A fitted model's guesses for materials that may not exist:

* Sc₃GdO₆ in P2₁/m: ML-DD-r²SCANH with spin-orbit coupling predicted band gap 5.2 eV
* VAlZrGe₂B in P2: ML-r2SCAN meta-GGA mean linear thermal expansion at 300 K 10 ppm/K
* Ca₄Ge₂Pd₁₃Pb in P-1: ML-r2SCAN meta-GGA formation energy -0.6 eV/atom
* (010) CoHf surface in Cmcm: ML-r²SCAN+rVV10 work function 3.9 eV